Machine-learning estimates, not calculations

ML-predicted r2SCAN+rVV10 run on Ti2InN(0001) on a Lu2WO6(101) substrate (remark: this method failed a lab check: work of separation) finished: work of separation = 3.35 J/m²
ML-predicted r2SCAN+rVV10 run on RhTe(10-11) on a Ta2C(01-11) substrate finished: work of separation = 2.59 J/m²